This document contains no calculations or measurements, only machine-learned estimates of what each named method would give. Some random noise has been added.

We consider RuAl(110) deposited over boron impurities at 1.3e15 cm⁻² on MoB2(10-14) (remark: this method has passed no lab check, and failed one on pairs that react), for which the surrogate r2SCAN+rVV10 separation energy per unit area (after relaxation, impurity kept on the side that minimizes the energy) is about 4.0 J/m^2.
With the surrogate DFT-r2SCAN functional, the work of separation for an overlayer of W(110) on NaF(001) with 9.6 fluorine atoms per square nanometre at the buried interface (remark: not checked against measurements) works out to 0.2 J/m^2.
For reference, the surrogate DFT-r2SCAN relaxed separation work for Ba(110)/VC(110) with 12.8 atoms/nm² of phosphorus between film and substrate (remark: not checked against measurements) is about 0.93 J/m^2.
In this work, the work of separation for Pd(111) in contact with Y2SiO5(001) across an interface containing carbon at 2.1 atoms per nm² (remark: not checked against measurements) at the surrogate DFT-r2SCAN level is 0.92 J/m^2.
The value we adopt for the surrogate r2SCAN+rVV10 work of separation after relaxation of the Pb(111)-on-V-terminated V2AlC(0001) interface carrying 0.56 ML of hydrogen (remark: this method has passed no lab check, and failed one on pairs that react) is 1.63 J/m^2.
The entry for RuO2(100) coated with Cu(111), with 3.6 atoms of oxygen per square nanometre at the boundary (remark: this method has passed no lab check, and failed one on pairs that react) records the surrogate r2SCAN+rVV10 work of separation after relaxation as about 2.07 J/m^2.
Within surrogate DFT-r2SCAN, the work of separation after relaxation for In(101) bonded to VSi-terminated V3Si(001) with 1.17 ML of oxygen in between (remark: not checked against measurements) comes to 0.54 J/m^2.
Surrogate DFT-r2SCAN puts the work of separation (relaxed separated slabs minus the joined interface, per unit area, with the impurity on its preferred side) for Sb(0001) on Hf-terminated HfB2(0001) with carbon at an areal density of 4.9 nm^-2 between them (remark: not checked against measurements) at 1.44 J/m^2.
Checked the surrogate r2SCAN+rVV10 interfacial work of separation (both surfaces relaxed, impurity retained by the one that binds it more strongly) for YVO4(100) covered first with chromium at an areal density of 3.4 nm^-2 and then with Re(0001) (remark: this method failed a lab check: a work of adhesion's change between two substrates) and got about 1.06 J/m^2.
What does surrogate r2SCAN+rVV10 give for the work of separation (relaxed separated slabs minus the joined interface, per unit area, with the impurity on its preferred side) of the RuAl(110)/TaB(111) interface with 1.4e15 atoms/cm² of aluminum (remark: this method has passed no lab check, and failed one on pairs that react)? 3.8 J/m^2.
For the relaxed separation energy per unit area for Cu(111) on SnO2(101) with 11.0 atoms of chlorine per square nanometre between them (remark: not checked against measurements), the surrogate DFT-r2SCAN value is 0.4 J/m^2.
Method: surrogate DFT-r2SCAN; property: relaxed work of separation (cost per unit area of detaching the film, with the impurity on the more favourable face); structure: Rh(111) on Ni2B(101) with 13.4 chlorine atoms per square nanometre where the two meet (remark: not checked against measurements); value: 1.7 J/m^2.
Estimated relaxed work of separation (cost per unit area of detaching the film, with the impurity on the more favourable face) for the Y(0001)-on-YF3(010) interface carrying 3.6 atoms of fluorine per square nanometre (remark: this method failed a lab check: a work of adhesion's change between two substrates) (surrogate r2SCAN+rVV10): about 0.9 J/m^2.
The entry for Cu(111)/Zr-terminated ZrB2(0001) with 0.17 ML of nitrogen between film and substrate (remark: this method has passed no lab check, and failed one on pairs that react) records the surrogate r2SCAN+rVV10 relaxed separation work (lower of the values for leaving the impurity on the film or on the substrate) as 3.2 J/m^2.
We report the surrogate r2SCAN+rVV10 relaxed separation work (lower of the values for leaving the impurity on the film or on the substrate) for In(101) on C54-type TiSi2(010) with chlorine at a dose of 3.7e14 cm^-2 between them (remark: this method has passed no lab check, and failed one on pairs that react) as 0.8 J/m^2.
Modelling the W(110)/IrO2(100) boundary decorated with an amount of fluorine equivalent to 0.58 ML (remark: not checked against measurements) with surrogate DFT-r2SCAN, one finds that the interfacial work of separation (both surfaces relaxed, impurity retained by the one that binds it more strongly) is 1.94 J/m^2.
Within surrogate r2SCAN+rVV10, the work of separation (relaxed separated slabs minus the joined interface, per unit area, with the impurity on its preferred side) for the Tl(0001)/Ti-terminated Ti2AlN(0001) stack with silicon at an areal density of 5.0 nm^-2 between the layers (remark: this method has passed no lab check, and failed one on pairs that react) comes to 1.5 J/m^2.
Note that the surrogate r2SCAN+rVV10 relaxed separation work for the Cu(111)/B-terminated ZrB2(0001) junction incorporating 3.3e14 atoms/cm² of oxygen (remark: this method has passed no lab check, and failed one on pairs that react) is 2.93 J/m^2.
